Surrogate-model predictions

## rhombohedral As (0001) covered by cubic Pt (110)
surrogate r2SCAN+rVV10 results
interface separation energy: 2.3 J/m^2

## Ni (111) coating on NaF (001) (rock salt type)
surrogate r2SCAN+rVV10 results
remark: this method failed a lab check: a work of adhesion's change between two substrates
work of interfacial separation per unit area: 0.4 J/m^2